Properties predicted by machine learning for real and hypothetical materials

With ML-r²SCAN+rVV10, we obtain for AsCoAg (space group P4/nmm) an ω$_p$ of 4.30 eV.